Rough figures, taken from calculations and perturbed at random

baddeleyite-type HfO2, In replacing a Hf atom next to S on the O site by approximate HSE06 (remark: In_Hf–S_O(+5) can rearrange into a lower defect; In_Hf–S_O(+5) may not be converged; the host may rearrange around S_O(+6); S_O(+6) may not be converged; a level of In_Hf–S_O may be missing) -> association energy for In_Hf(-1) + S_O(+6) → In_Hf–S_O(+5) 1.58 eV
beta-Si3N4, substitutional Hf on the Si sublattice paired with Mg at a Si site by approximate HSE06 -> transition level above valence band (-1/-2) 1.51 eV
wurtzite BeO [P63mc], lithium at a beryllium site paired with lithium at a beryllium site by approximate HSE06 -> 0/-1 ionization level above the VBM 0.17 eV
4H-SiC [P63mc], O at a site normally held by C and substitutional P on the Si site on neighbouring sites by approximate HSE06 -> charge-conserving binding energy for O_C(+1) + P_Si(+1) → O_C–P_Si(+2) 0.41 eV
zinc-blende SiGe [F-43m], one P atom in place of a host Si atom adjacent to the C-on-Si substitution, an ordered alloy by approximate HSE06 (remark: C_Si–P_Si(+1) can rearrange into a lower defect; C_Si–P_Si(0) can rearrange into a lower defect; at or just beyond a band edge in HSE06) -> +1/0 level, VBM-referenced 1.98 eV
zinc-blende InP, Mg-on-In substitution and Cd at a site normally held by In side by side by approximate HSE06 (remark: the host may rearrange around Cd_In–Mg_In(0)) -> complex binding energy for total charge 0 -0.07 eV
Cu [Fm-3m], O interstitial, fcc by approximate r2SCAN -> long-range migration barrier (in all three dimensions) 0.62 eV
monoclinic ZrO2, interstitial vanadium diffusion, 5+ charge state by approximate DFT-r2SCAN -> [1 0 1] migration barrier 2.38 eV
Ag, Re substituting Ag and migrating via a Ag vacancy, fcc by approximate r2SCAN (remark: The lowest form has the vacancy as far from the guest as the definition allows, so they may repel, and be kept together only by the definition) -> diffusion barrier (in all three dimensions) 1.36 eV
Ti, Mg_Ti-V_Ti pair, hcp by approximate r2SCAN -> migration barrier (within the (0 0 1) plane) 0.63 eV
2H-WS2 [P63/mmc], N_S-V_W pair by approximate HSE06 (remark: N_S–v_W(-3) may not be converged) -> distance of the -2/-3 level below the conduction band 0 eV
InGaZnO4 [P2/m], interstitial W diffusion, ordered crystalline, charge +6 by approximate r2SCAN (remark: In r2SCAN a form with the displaced host atom further from the guest, or the host further rearranged, lies up to 2.0 eV below the lowest compact form) -> activation energy for migration (along [0 1 0]) 1.98 eV